Approximate values: calculated results with some random noise added.

For the shift in the Schottky barrier for electrons for P_Si in the film at the a-Y0.33Si0.67/Si interface (sample 4, site 3, neighbors: 3 Y, 3 Si), the approximate r2SCAN (VASP, relaxed, k points: 4) value is 0.06 eV.
The approximate r2SCAN (VASP, relaxed) data give the shift in the Schottky barrier for electrons for the B-for-Si substitution in layer 1 of wide a-Ti0.50Si0.50/Si interface sample 6 (site 5, NN: 1 Ti + 4 Si) as about 0.11 eV.
With the approximate HSE06 + spin-orbit coupling functional, the shift in the Schottky barrier for electrons for the B dopant occupying Si site 2 in plane 1 of an amorphous Ti0.50Si0.50 contact to Si (2 Ti and 3 Si nearest neighbors, sample 16) works out to about -0.2 eV.
The approximate r2SCAN (VASP, relaxed) prediction for the shift in the Schottky barrier for electrons of P substituting for Si in atomic layer 2 (site 3, coordinated by 1 Ti, 2 Ge and 2 Si) in sample 2 of an amorphous Ti0.62(Si,Ge)0.38 contact on Si0.5Ge0.5 is -0.2 eV.
Approximate HSE06 (VASP, unrelaxed) puts the shift in the Schottky barrier for electrons for P for Si in plane 1 (site 1, with 3 Ge and 1 Si as neighbours) at a contact of amorphous Ti0.50(Si,Ge)0.50 on Si0.5Ge0.5, sample 15 at about -0.64 eV.
The value we adopt for the approximate r2SCAN (VASP, relaxed) shift in the Schottky barrier for electrons of the S dopant occupying Ge site 2 in plane 1 of an amorphous Ti0.50Ge0.50 contact to Ge (1 Ti and 3 Ge nearest neighbors, sample 3) is about -0.31 eV.
Going by approximate HSE06 + spin-orbit coupling, the shift in the Schottky barrier for electrons for Al for Ge in the film (site 1, with 5 Ti and 1 Ge as neighbours) at a contact of amorphous Ti0.50(Si,Ge)0.50 on Si0.5Ge0.5, sample 13 should be about -0.3 eV.
As for As_Si at the a-Ti0.50Si0.50/Si contact (plane 5, site 1, 4 Si neighbours, sample 3), the shift in the Schottky barrier for electrons with approximate r2SCAN (VASP, relaxed, k points: 4) comes out at -0.46 eV.
Question: For the Al-for-Si substitution in layer 1 of wide a-Ti0.50Si0.50/Si interface sample 9 (site 5, NN: 2 Ti + 3 Si), what is the shift in the Schottky barrier for electrons in approximate r2SCAN (VASP, unrelaxed, cutoff ev: 450, datasets: semicore)? Answer: 0.0 eV.
